# Approximate values from a learned model for materials that may not exist (not calculations)

## Nb3Ni12Ag7SnPd (F-43m)
ML-DFT (r2SCAN) results
formation energy per atom: 0.0 eV/atom

## 2L-TiGeBr
ML-r²SCAN+rVV10 results
remark: this method failed a lab check
W_sep: 0.30 J/m^2

## K5AuAs2 (P2, #3)
ML-r²SCAN+rVV10 results
mean κ_lat at 300 K with no phonon–isotope scattering (r2SCAN phonon BTE): 0.6 W m-1 K-1

## YScO3/KxAg1−xTaO3 (x = 0.5) interface grown on NaNbO3(001)
an ML model of a dielectric-dependent hybrid+SOC results
remark: this method failed a lab check
barrier height for electrons going from YScO3 to K0.5Ag0.5TaO3: -3.0 eV

## Hf3Pt4(01-12) surface (R-3, #148)
ML-DFT (r2SCAN) results
surface energy: 1.8 J/m^2

## 2L-NbTi2S3
ML-r²SCAN+rVV10 results
remark: this method failed a lab check
W_sep: 0.46 J/m^2

## Ti3Ga on CdTe(110)
ML-r²SCAN with HSE06 band edges results
remark: this method failed a lab check
n-type barrier height: -0.1 eV

## CuCd2AlSe4 (I-4, #82), neutral copper vacancy, under copper-rich conditions
ML-DFT (r2SCAN) results
defect formation enthalpy ΔHf: 0.5 eV

## NiGe/Ga2AsP(110)
ML-DFT (r2SCAN) results
interface energy: 1.1 J/m^2

## Cs2NaYLu3F15 (Pc, #7)
ML-DFT (r2SCAN) results
mh*: 23 m_e

## Sc in Ni at 700 K
ML-DFT (r2SCAN) results
intergranular segregation free energy: -0.9 eV

## CsPaUO6(101) surface (Imma, #74), from the bulk band edges
ML-DFT (r2SCAN) results
ionization potential: 5.6 eV

## Sc2NiAg (Fm-3m), (211) surface
ML-DFT (r2SCAN) results
workfunction: 3.4 eV

## MnAl10 (Fd-3m), (111) surface
ML-DFT (r2SCAN) results
surface energy: 1.0 J/m^2

## CdF2(110)/orthorhombic CdAs2(110) heterojunction, lattice match 2
ML-r²SCAN+rVV10 with HSE06 band edges results
barrier height for holes going from CdF2 to CdAs2: -4.4 eV

## ML α-In2Se3 (octahedral In down)/NiSi2(110)
ML-r²SCAN+rVV10 results
unrelaxed work of adhesion: 0.7 J/m^2